Neural-network predictions

Within ML-r2SCAN meta-GGA, Al₅PtCa (P2₁3) is found to have a predicted band gap of 0.00 eV.

Within ML-r2SCAN meta-GGA, HfTaSi (Fmmm) is found to have a predicted band gap of 0.00 eV.

Within ML-r2SCAN meta-GGA, BaAgFe2O8 (P-1) is found to have a predicted band gap of 0.37 eV.

V₂La₅SiTe₈ (Cmme) was studied in ML-r2SCAN+rVV10, where its predicted band gap equals 0.00 eV.

Within ML-r2SCAN+rVV10, ordered BaSn₀.₇₅Ge₀.₂₅S₂ (P-1) is found to have a predicted band gap of 1.83 eV.

Sc₃ZrMgP₃ (Pmmn) was studied in ML-r2SCAN meta-GGA, where its predicted band gap equals 0.00 eV.

Zr2Ru5B2P (Cmmm) was studied in ML-r2SCAN meta-GGA, where its predicted band gap equals 0.00 eV.

Within ML-r2SCAN meta-GGA, Ni₃Sc₂Y (P4/nnc) is found to have a predicted band gap of 0.00 eV.